Provenance: each value below was estimated by a machine-learned model emulating the named method, and none was calculated or measured. Some random noise has been added.

Next is Te at a site normally held by Si located at the SiGe(110)/HfSi (FeB type) boundary (remark: an idealized interface), where surrogate r2SCAN puts the segregation energy per dopant atom at -2.0 eV.
If surrogate r2SCAN is used for an interstitial Pt atom in the interfacial region of Nb/SiGe(110) (remark: an idealized interface), the resulting interface segregation energy is about -3.2 eV.
Based on surrogate r2SCAN, the segregation energy (final minus initial energy as the dopant leaves the semiconductor interior for the best interface site) for one Mg atom in place of a host Si atom at the interface that Si(001) forms with amorphous HfSiO4 (remark: an idealized interface; a learned potential made the glass) is estimated at -0.7 eV.
Applied to S at an interstitial site at the interface of Si(111) with an overlayer of Cu (fcc) (remark: an idealized interface), surrogate r2SCAN gives the segregation energy per dopant atom as -0.6 eV.
Next is the As_Si substitutional defect at the buried interface of amorphous La0.6Sc0.4O1.5-covered SiGe(001) (remark: an idealized interface; a learned potential made the glass), where surrogate r2SCAN puts the bulk-to-interface transfer energy (dopant energy at the best interface site minus that in the semiconductor) at about -0.2 eV.
The surrogate r2SCAN functional places the segregation energy (energy change on moving the dopant from inside the semiconductor to its most stable interface site) for a single Pt interstitial where TaN meets Si(111) (remark: an idealized interface) at about -1.1 eV.
Next is the TiCu (relaxed from COD 1524654)/Si(001) interface with a single Zn atom replacing Si (remark: an idealized interface), where surrogate r2SCAN puts the best-site segregation energy (interface minus semiconductor interior) at -1.9 eV.
Evaluating the interface segregation energy for Bi substituting for Si at the boundary between SiGe(001) and a film of amorphous SrO (remark: an idealized interface; a learned potential made the glass) with surrogate r2SCAN gives about -0.2 eV.
Surrogate r2SCAN predicts the best-site segregation energy for an extra Pt atom between lattice sites at the interface of Si(001) with an overlayer of Re (remark: an idealized interface) to be about -3.4 eV.
We consider the Au interstitial sitting between the Nb3Ge (A15) film and the SiGe(110) surface (remark: an idealized interface), for which the surrogate r2SCAN interfacial segregation energy is -2.8 eV.
For the solute segregation energy (energy with the dopant at its preferred interface site less that with it in the semiconductor) for the Mo/Ge(111) interface with a single Al interstitial (remark: an idealized interface), the surrogate r2SCAN value is -3.1 eV.
Within the surrogate r2SCAN approximation, the segregation energy for the O interstitial where Hf3Ge2 meets Si(001) (remark: an idealized interface) takes the value about -1.7 eV.
Here the solute segregation energy (energy with the dopant at its preferred interface site less that with it in the semiconductor) for Mo on Si(111) with a substitutional P atom at the interface (remark: an idealized interface) is given by surrogate r2SCAN as -1.2 eV.
Within the surrogate r2SCAN approximation, the energy of segregation (dopant at the optimal interface site minus dopant in the semiconductor) for an extra Al atom between lattice sites at an interface site in the ReSi (relaxed from COD 4124670)/Si(111) stack (remark: an idealized interface) takes the value -2.1 eV.
If you need the interface segregation energy for the P_Si substitutional defect at the interface of SiGe(110) with an overlayer of PtGa2 (fluorite type) (remark: an idealized interface), surrogate r2SCAN gives -1.2 eV.
For an interstitial Cl atom at the interface that SiGe(001) forms with amorphous Ti0.8Si0.2O2 (remark: an idealized interface; a learned potential made the glass), the segregation energy (negative when the best interface site is more stable than a site inside the semiconductor) at the surrogate r2SCAN level of theory is -2.0 eV.
For the segregation energy (final minus initial energy as the dopant leaves the semiconductor interior for the best interface site) for the Mo (bcc)/SiGe(001) heterointerface hosting one Sc atom in an interstitial position (remark: an idealized interface), the surrogate r2SCAN value is -2.3 eV.
Result for a single Si atom replacing Ge at the Ge(111) face beneath a layer of NiSi2 (remark: an idealized interface), surrogate r2SCAN level, best-site segregation energy: -0.21 eV.
